A fitted model's guesses for materials that may not exist (not calculations).

Crystal, Space group, Case, Functional, Isotopically pure lattice thermal conductivity [W/(m K)]
Be₃In₂Si₆O₁₈, No. 192, absolute temperature 300 K, ML-r²SCAN, 11.1